Sr0.73Al0.27O1.13 glass / ML-r2SCAN+rVV10 (remark: a learned potential made the glass) / formation energy E_f -3.14 eV atom⁻¹
tetragonal BaP4O10 (P4_32_12, tetragonal) / ML-r2SCAN+U / hole eff. mass 5.4 m0
Ca3ZrSi2O9 (P21/c) / ML-r²SCAN / total (electronic + ionic) dielectric constant 11.8
Y5GeSe4 (C2/m) / ML-r²SCAN / plasma frequency 4.30 eV
rhombohedral KHf3N4 (R3m, rhombohedral), (11-20) surface plane / an ML model of the study of adsorption in HSE06+D4 (starting from r2SCAN's structures) / ΔE_ads of H (HSE06-D4) -0.96 eV
HgGa2Br6 (C2/c) / ML-r2SCAN+rVV10 / hole eff. mass 3.16 m0
CaSnWO6 (P-31c) / ML-r²SCAN / total (electronic + ionic) dielectric constant 16.3
Ir (Fm-3m), dilute Sn solute / ML-r²SCAN / impurity solution energy relative to its pure element 0.57 eV
amorphous As55Al35Y10 oxynitride with 13% N / ML-HSE (remark: a learned potential made the glass) / predicted band gap including tail states 4.10 eV
Pm-3n Nb3Ge(110) on Fm-3m SnTe(110) / ML-r2SCAN+rVV10 (remark: this method failed a lab check) / W_sep 2.80 J/m^2
cubic Bi3In5O12 (Ia-3d, cubic), F incorporated on the O sublattice (F_O), in the growth that favours it most / ML-r2SCAN with HSE06 band edges (remark: further charges may be stable) / formation energy (EF = Eg/2) 0.29 eV
Al0.0625Ga0.9375As0.5625Sb0.4375/InGaAs (In fraction 0.5) interface on a (110) InP substrate / ML-HSE06 with spin–orbit coupling (remark: this method failed a lab check) / ΔEc (In0.5Ga0.5As relative to Al0.0625Ga0.9375As0.5625Sb0.4375) -0.43 eV